However they are worded, all statements below give machine-learned estimates of the named method's results, not calculations or measurements. Some random noise has been added.

With ML-r2SCAN, the best-site segregation energy for an interstitial O atom at the interface between CuAl (relaxed from COD 9017528) and Si(110) (remark: an idealized interface) is about -1.0 eV.
The table lists the ML-HSE06 interstitial binding energy (relative to the existing neutral cluster and a distant neutral interstitial, positive if bound) for an interstitial F atom bound to a monovacancy with one N substituted in its first shell in Si (Fd-3m) as about 3.21 eV.
The ML-r2SCAN result for the relaxed separation work (lower of the values for leaving the impurity on the film or on the substrate) of TiC(110) (rock salt structure) coated with K(110), with 4.2e14 H atoms per square centimetre at the boundary (remark: not checked against measurements) is 0.6 J/m².
Method: ML-r2SCAN; property: best-site segregation energy (interface minus semiconductor interior); structure: a single Ga atom replacing Ge at the plane of contact between PtSi and Ge(110) (remark: an idealized interface); value: -0.7 eV.
The value we adopt for the ML-HSE06 total complex binding energy (summed formation energies of the neutral constituents minus that of the neutral cluster) of the Ga3V complex in Ge (Fd-3m) is about 1.76 eV.
Our ML-r2SCAN+rVV10 estimate of the relaxed film-substrate work of separation for TiAl(101) deposited over Mg at a coverage of 0.38 ML on CrB-type TaB(111) (remark: this method has passed no lab check, and failed one on pairs that react) is 1.9 J/m2.
The defect-pair binding energy that ML-HSE06 assigns to Zr on the Ti sublattice paired with substitutional Si on the Ti site at nearest-neighbour distance in TiO2 (I41/amd) (remark: all defects neutral) is about 0.22 eV.
Turning to the Co(0001)/quartz-type SiO2(0001) boundary decorated with 4.9e14 atoms/cm² of H (remark: not checked against measurements), the ML-r2SCAN relaxed work of separation amounts to 0.1 J/m².
Entry for W(110) on MoN(10-11) (δ-MoN structure) with Ti at an areal density of 3.5 nm^-2 trapped beneath the film (remark: this method has passed no lab check, and failed one on pairs that react): ML-r2SCAN+rVV10 relaxed adhesion energy (work per area to split the interface, minimized over which surface keeps the impurity) = about 4.9 J/m².
ML-r2SCAN+rVV10 | the Cu(001)/YOF(0001) (rhombohedral oxyfluoride structure) stack with a sheet density of 6.7e14 H atoms per cm² between the layers (remark: this method failed a lab check: a work of adhesion's change between two substrates) | relaxed separation work | 0.4 J/m²
Note on one Ta atom in an interstitial position as a nearest neighbour of one Pt atom in place of a host Zn atom in ZnO (P63mc) (remark: all defects neutral): binding energy with ML-HSE06 is 4.7 eV.
ML-HSE06 neutral complex binding energy for SiGe (F-43m) with the Bi-on-Ge substitution sitting right next to one Hf atom in place of a host Si atom: about 1.60 eV.
The ML-r2SCAN number for the best-site segregation energy of a single Cu interstitial at the interface of Si(001) with an overlayer of amorphous Al2Hf2O7 (remark: an idealized interface; a learned potential made the glass) is 0.1 eV.
With exchange and correlation described by ML-r2SCAN, the segregation energy (minimum dopant energy over interface sites minus its energy within the semiconductor) for the N-on-Si substitution at the junction of HfGe (FeB type) and Si(001) (remark: an idealized interface) is -2.51 eV.
Checked the ML-r2SCAN+rVV10 work of adhesion (energy per area to part the interface into relaxed surfaces, leaving the impurity where the energy is lower) for the Cu(001)-on-α-cristobalite-type SiO2(101) interface carrying 1.3e15 B atoms per square centimetre (remark: this method failed a lab check: a work of adhesion's change between two substrates) and got 0.52 J/m².
In the case of an extra Au atom between lattice sites directly beside the vanadium interstitial in θ-Al2O3 (remark: all defects neutral), the defect-defect binding energy from ML-HSE06 is 2.30 eV.
